TiN(001) on Y2SiO5(−111) (X2 oxyorthosilicate structure) by ML-r2SCAN+rVV10 with HSE06 band edges → n-type Schottky barrier height 2.01 eV
Ta<sub>2</sub>O<sub>5</sub>(110) covered by TiAl(101) by ML-r2SCAN+rVV10 with HSE06 band edges → n-type Schottky barrier height 0.75 eV
Pb(111) on Si3N4(0001) (α-silicon nitride structure) by ML-r2SCAN+rVV10 with HSE06 band edges → n-type Schottky barrier height 3.95 eV
CeO<sub>2</sub>(111) covered by Ta(110) by ML-r2SCAN+rVV10 with HSE06 band edges → n-type Schottky barrier height 0.65 eV
MgTiO<sub>3</sub>(0001) covered by Cr(110) by ML-r2SCAN+rVV10 with HSE06 band edges → n-type Schottky barrier height 0.70 eV
Hf-terminated SrHfO<sub>3</sub>(010) covered by Pb(001) by ML-r2SCAN+rVV10 with HSE06 band edges → n-type Schottky barrier height 2.48 eV
KCl(110) covered by Sn(100) by ML-r2SCAN+rVV10 with HSE06 band edges → n-type Schottky barrier height 2.94 eV
anatase-structured TiO<sub>2</sub>(101) covered by CuZn(110) by ML-r2SCAN+rVV10 with HSE06 band edges → n-type Schottky barrier height 0.16 eV
Sb(0001) on LiF(001) (rock salt structure) by ML-r2SCAN+rVV10 with HSE06 band edges → n-type Schottky barrier height 6.32 eV
Al-terminated LiAlO<sub>2</sub>(101) covered by Pt<sub>3</sub>Sn(111) by ML-r2SCAN+rVV10 with HSE06 band edges → n-type Schottky barrier height 3.66 eV
Fe(110) on InTaO4(010) (wolframite structure) by ML-r2SCAN+rVV10 with HSE06 band edges → n-type Schottky barrier height 1.44 eV
BaO(001) covered by TiAl(101) by ML-r2SCAN+rVV10 with HSE06 band edges → n-type Schottky barrier height 0.10 eV
BeO(11−20) covered by Cr(110) by ML-r2SCAN+rVV10 with HSE06 band edges → n-type Schottky barrier height 4.85 eV
corundum-structured Al<sub>2</sub>O<sub>3</sub>(01−12) covered by Rh(001) by ML-r2SCAN+rVV10 with HSE06 band edges → n-type Schottky barrier height 4.49 eV
Bi(0001) on InTaO4(010) (wolframite structure) by ML-r2SCAN+rVV10 with HSE06 band edges → n-type Schottky barrier height 2.14 eV
Nb<sub>2</sub>O<sub>5</sub>(110) covered by Nb(110) by ML-r2SCAN+rVV10 with HSE06 band edges → n-type Schottky barrier height 0.26 eV
BeAl<sub>2</sub>O<sub>4</sub>(101) covered by Mo(110) by ML-r2SCAN+rVV10 with HSE06 band edges → n-type Schottky barrier height 4.16 eV
NaTaO<sub>3</sub>(010) covered by Ru(0001) by ML-r2SCAN+rVV10 with HSE06 band edges → n-type Schottky barrier height 0.47 eV
4H-structured SiC(11−20) covered by Li(110) by ML-r2SCAN+rVV10 with HSE06 band edges → n-type Schottky barrier height 1.55 eV
rutile-structured GeO<sub>2</sub>(101) covered by Al<sub>3</sub>Sc(111) by ML-r2SCAN+rVV10 with HSE06 band edges → n-type Schottky barrier height 0.29 eV
GaN(10−10) covered by Re(0001) by ML-r2SCAN+rVV10 with HSE06 band edges → n-type Schottky barrier height 1.24 eV
Sb<sub>2</sub>O<sub>3</sub>(100) covered by Tl(0001) by ML-r2SCAN+rVV10 with HSE06 band edges → n-type Schottky barrier height 0.85 eV
ZrSiO<sub>4</sub>(101) covered by Ba(110) by ML-r2SCAN+rVV10 with HSE06 band edges → n-type Schottky barrier height 1.46 eV
Cu3Au(111) on BaO-ended BaZrO3(001) (cubic perovskite structure) by ML-r2SCAN+rVV10 with HSE06 band edges → n-type Schottky barrier height 2.09 eV
Sc<sub>2</sub>Si<sub>2</sub>O<sub>7</sub>(110) covered by CuPd(110) by ML-r2SCAN+rVV10 with HSE06 band edges → n-type Schottky barrier height 2.27 eV
MgCO<sub>3</sub>(10−14) covered by Ag(001) by ML-r2SCAN+rVV10 with HSE06 band edges → n-type Schottky barrier height 2.45 eV
tetragonal zirconia-structured ZrO<sub>2</sub>(001) covered by Na(110) by ML-r2SCAN+rVV10 with HSE06 band edges → n-type Schottky barrier height 0.57 eV
Fe(110) on YTaO4(−111) (M′-fergusonite structure) by ML-r2SCAN+rVV10 with HSE06 band edges → n-type Schottky barrier height 1.67 eV
CoAl(110) on Bi2O3(010) (bismite structure) by ML-r2SCAN+rVV10 with HSE06 band edges → n-type Schottky barrier height 1.15 eV
Ta<sub>3</sub>N<sub>5</sub>(110) covered by Ru(0001) by ML-r2SCAN+rVV10 with HSE06 band edges → n-type Schottky barrier height 0.56 eV
InTaO<sub>4</sub>(010) covered by CoAl(110) by ML-r2SCAN+rVV10 with HSE06 band edges → n-type Schottky barrier height 1.50 eV
SnO<sub>2</sub>(110) covered by Ca(001) by ML-r2SCAN+rVV10 with HSE06 band edges → n-type Schottky barrier height -0.66 eV